Predictions of a model fitted to DFT.

With ML-r2SCAN+rVV10, we obtain for non-crystalline tin-germanium-antimony-selenium (6 at.% Sn, 3 at.% Ge, 4 at.% Sb and 87 at.% Se) (remark: a learned potential made the glass) a Young's modulus of 13.6 GPa.

Calculations on amorphous Sn43In28Zn25Ge4 oxide with ML-r2SCAN+rVV10 (remark: a learned potential made the glass) yield a Young's modulus of 114 GPa.

With ML-r2SCAN+rVV10, we obtain for amorphous Ti84Ga16 oxide (remark: a learned potential made the glass) a Young's modulus of 122 GPa.

Calculations on non-crystalline La₂₅.₅Pb₈.₅Zr₆.₅O₅₉.₆ with ML-r2SCAN+rVV10 (remark: a learned potential made the glass) yield a Young's modulus of 68 GPa.